Rough figures, taken from calculations and perturbed at random

approximate HSE06 run on HfO2 (space group Pca21), Ti on Hf's site next to Y on Hf's site (remark: the host may rearrange around Ti_Hf–Y_Hf(+1)) finished: binding energy for (Ti_Hf-Y_Hf)[+1] formed from Ti_Hf[+1] + Y_Hf[0] (isolated defects minus complex) = 0.84 eV
approximate HSE06 run on wurtzite GaN (space group P63mc), P on N's site next to Sn on Ga's site finished: binding energy for E_F at the CBM (isolated defects minus complex) = -0.33 eV
approximate HSE06 run on rhombohedral LaAlO3 (space group R-3c), vacancy of Al next to a vacancy of O (remark: the host may rearrange around v_Al–v_O(+1); the host may rearrange around v_Al(-1)) finished: binding energy for (V_Al-V_O)[+1] formed from V_Al[−1] + V_O[+2] (isolated defects minus complex) = 1.87 eV
approximate HSE06 run on alpha-quartz SiO2 (space group P3221), C on O's site next to interstitial Cu finished: binding energy for neutral defects (isolated defects minus complex) = 3.89 eV
approximate HSE06 run on β-Ga2O3, Li at the Ga position complexed with Cl at the O position finished: binding energy for neutral defects (isolated defects minus complex) = 4.69 eV
approximate HSE06 run on alpha-Al2O3 (space group R-3c), Ca on Al's site next to Zn on Al's site finished: binding energy for neutral defects (isolated defects minus complex) = 0.86 eV
approximate HSE06 run on HfZrO4 (space group Pc), Sc at the Hf position complexed with Ga at the Hf position, alloy in an ordered configuration (remark: the host may rearrange around Ga_Hf–Sc_Hf(+1); a lower state of Ga_Hf–Sc_Hf(+1) may be missing; the host may rearrange around Ga_Hf(+1)) finished: binding energy for (Ga_Hf-Sc_Hf)[+1] formed from Ga_Hf[+1] + Sc_Hf[0] (isolated defects minus complex) = 1.33 eV
approximate HSE06 run on 2H-WS2 (space group P63/mmc), Cl on S's site next to Cl on S's site finished: binding energy for (Cl_S-Cl_S)[−1] formed from Cl_S[0] + Cl_S[0] + e⁻ (isolated defects minus complex) = 0.32 eV
approximate HSE06 run on 2H-AlN, Ti at the Al position complexed with Ga at the Al position finished: binding energy for (Ga_Al-Ti_Al)[+1] formed from Ga_Al[0] + Ti_Al[+1] (isolated defects minus complex) = 0.55 eV
approximate HSE06 run on 4H-SiC, N interstitial complexed with As at the Si position (remark: N_i can rearrange into a lower defect) finished: binding energy for (As_Si-N_i)[0] formed from As_Si[+1] + N_i[−1] (isolated defects minus complex) = 0.59 eV
approximate HSE06 run on monoclinic ZrO2 (space group P2_1/c), La at the Zr position complexed with Ge at the Zr position finished: binding energy for neutral defects (isolated defects minus complex) = 1.13 eV
approximate HSE06 run on cubic BAs, H interstitial complexed with C at the As position finished: binding energy for (C_As-H_i)[−1] formed from C_As[−1] + H_i[0] (isolated defects minus complex) = 1.16 eV